Compound	Symmetry	Case	Functional	Heat of solution from its element [eV]
yttrium (Y)	Im3̄m	dilute-limit Bi incorporation	ML-r2SCAN	-1.95